Compound & Space group & Theory & Product of resistivity and mean free path [×10⁻¹⁶ Ω m²] \\
\hline
orthorhombic MgZnHf$_{3}$ & Pnma, orthorhombic & ML-r2SCAN & 25.9 \\
Lu2ScBeB4Rh4 & P3m1 & ML-r2SCAN & 15.4 \\
ZrNi12Al3 & P4/mmm & ML-r2SCAN & 19.5 \\
hexagonal Sc$_{5}$NSe$_{4}$ & P$\bar{6}$, hexagonal & ML-r2SCAN & 31.1 \\
Y4Zn3 & R-3m & ML-r2SCAN & 21.6 \\
CaZnPtRh3WAu2 & Imm2 & ML-r2SCAN & 18.6 \\
tetragonal La$_{2}$MgRh$_{3}$Sn$_{4}$ & P$\bar{4}$m2, tetragonal & ML-r2SCAN & 16.1 \\
trigonal Zr$_{6}$NbMo$_{2}$ & P$\bar{3}$m1, trigonal & ML-r2SCAN & 12.0 \\